ML-DFT (r2SCAN) gives the (51-2) facet of NaBi4Se7 in C2/m an ionization potential (IP) of 5.15 eV.
ML-DFT (r2SCAN) predicts that a stack with Ti oxide between amorphous SiO2 and amorphous HfO2 at a coverage of 10.9×10¹⁴ cations/cm² (remark: a learned potential made the glass; this method failed a lab check; the HfO2 is largely crystalline) has a threshold voltage shift ΔVth of -0.090 V.
an ML model of the study of a defect (r2SCAN, against HSE06's band edges) predicts that Sb_S in ordered BeTe0.75S0.25 in P-4m2 (remark: further charges may be stable) has a ΔHf of the defect at EF = E_VBM + Eg/2 in its most favorable growth limit of 0.78 eV.
ML-r2SCAN+rVV10 with HSE06 band edges predicts that F on S's site in HgS in P3221 (in the growth that favours it most) (remark: further charges may be stable) has an E_form (EF at midgap) of 0.85 eV.
ML-r2SCAN with HSE06's shift gives (Ta2O5)0.481(BaO)0.519 glass (remark: a learned potential made the glass; this method failed a lab check) a predicted Tauc band gap of 5.07 eV.
ML-r2SCAN+rVV10 with HSE06 band edges predicts that the interface between thallium(0001) and Zr-terminated calcium zirconate (010) (orthorhombic perovskite structure) has an n-type Schottky barrier of 1.99 eV.
ML-HSE06 with spin–orbit coupling gives the GaAs0.6875Sb0.3125–Al0.625Ga0.375As0.5Sb0.5 heterointerface (substrate: AlSb(001)) (remark: this method failed a lab check) a ΔEv (GaAs0.6875Sb0.3125 relative to Al0.625Ga0.375As0.5Sb0.5) of 0.30 eV.
an ML model of a dielectric-dependent hybrid with spin–orbit coupling predicts that SrTiO3/K0.5Ag0.5Ta0.25Nb0.75O3 on K0.5Ag0.5TaO3(001) (remark: this method failed a lab check) has a ΔEv (SrTiO3 relative to K0.5Ag0.5Ta0.25Nb0.75O3) of -0.04 eV.
an ML model of a dielectric-dependent hybrid with spin–orbit coupling gives the β-In0.5Ga1.5O3–β-Al0.25Ga1.75O3 heterointerface (substrate: β-Al1.5In0.5O3(010)) (remark: this method failed a lab check) a ΔEv (β-In0.5Ga1.5O3 relative to β-Al0.25Ga1.75O3) of 0.03 eV.
ML-r2SCAN+rVV10 with HSE06 band edges gives a Ge4As2Te7(0001)/germanium(110) stack a ΔEv (Ge4As2Te7 relative to Ge) of -0.02 eV.
an ML model of a dielectric-dependent hybrid with spin–orbit coupling predicts that SrTiO3/NaTa0.5Sb0.5O3 on LaGaO3(001) (remark: this method failed a lab check) has a ΔEc (NaTa0.5Sb0.5O3 relative to SrTiO3) of 0.93 eV.
ML-r2SCAN with HSE06's shift predicts that Si0.51Sr0.44Ca0.05O0.819N0.461 glass (remark: a learned potential made the glass; this method failed a lab check) has a predicted Tauc band gap of 4.34 eV.